Values estimated by a neural network for real and hypothetical materials (not calculations):

Within ML-DFT (r2SCAN), TaV7 in Im-3m is found to have a bulk resistivity at room temperature of 36.3 micro-ohm cm.